Neural-network predictions for real and hypothetical materials (not calculations)

| Compound | Space group | Theory | Room-temperature resistivity [μΩ·cm] |
|---|---|---|---|
| orthorhombic Ag3Ge | Imm2 | ML-PBEsol+SOC | 10.6 |